Q: What does ML-r2SCAN meta-GGA give for Cu solute in Au at 900 K?
A: The free energy of segregation to grain boundaries is -0.16 eV.

Task: estimate the ML-r2SCAN meta-GGA result for N solute in Al at 750 K.
Answer: free energy of segregation to grain boundaries -0.33 eV